formula; space group; theory; solar absorptance αs (opaque) [%]
DyCd3; Cmcm; ML-DFT-r2SCAN; 36.5
Pt2Ga2Sb; I4/mmm; ML-DFT-r2SCAN; 32.2
MgPtAs; F-43m; ML-DFT-r2SCAN; 45.7
Sr2Ca2Al4Zn4Pt7; I-4; ML-DFT-r2SCAN; 35.7
GaW4Se8; F-43m; ML-DFT-r2SCAN; 68.5
Sr6Zn8Bi3Pt2; R3m; ML-r2SCAN+rVV10; 49.3
Ba2Ag6P3; P-62m; ML-DFT-r2SCAN; 60.3
HfCu3Zn; I4mm; ML-DFT-r2SCAN; 35.7
Ga2Pd3Pt2Rh5; Fm-3m; ML-DFT-r2SCAN; 25.6
Sc2CrGe2; P4/mbm; ML-DFT-r2SCAN; 51.9
Sc3Sn7P4; C2/m; ML-DFT-r2SCAN; 40.8
Sc7O3N4; R3; ML-DFT-r2SCAN; 40.5
ZrNbNi6; Pmm2; ML-DFT-r2SCAN; 40.5
Mn3ZnB4; Pmmm; ML-DFT-r2SCAN; 46.1
Ba8Ga12SiGe7; C2/m; ML-DFT-r2SCAN; 48.4
TmTa5BC5; P42/m; ML-DFT-r2SCAN; 47.1